Surrogate-model predictions for known or invented materials (not simulated directly).

| Compound | Symmetry | Functional | Remark | Result |
|---|---|---|---|---|
| PbBaCl<sub>2</sub>F<sub>2</sub> | P4/nmm, no. 129 | ML-r2SCAN+rVV10 | - | shear modulus 22.0 GPa |
| amorphous As<sub>17</sub>Y<sub>11</sub>Se<sub>72</sub> | - | ML-r2SCAN+D3 | a learned potential made the glass | estimated gap without tail states 1.57 eV |